Machine-learning estimates, not calculations

surrogate HSE06 run on 4H-SiC [P63mc], As on Si's site next to interstitial Si (remark: shallow levels aren't counted) finished: acceptor ionization energy (0/1-) = 2.52 eV
ML-estimated HSE06 run on elemental silicon-I, silicon–niobium complex (Si_i–Nb_Si) (remark: shallow levels aren't counted) finished: (2+/1+) CTL above the VBM = 0.34 eV
estimated HSE06 run on baddeleyite-type hafnium(IV) oxide, oxygen–copper complex (O_i–Cu_i) (remark: shallow levels aren't counted) finished: acceptor ionization energy (0/1-) = 2.96 eV
ML-estimated HSE06 run on alpha-aluminum(III) oxide, magnesium–iron complex (Mg_Al–Fe_Al) (remark: shallow levels aren't counted) finished: (1+/0) CTL above the VBM = 0.85 eV
estimated HSE06 run on wurtzite GaN [P63mc], Si on Ga's site next to interstitial vanadium (V, which isn't a vacancy) (remark: shallow levels aren't counted) finished: (1+/0) CTL above the VBM = 3.15 eV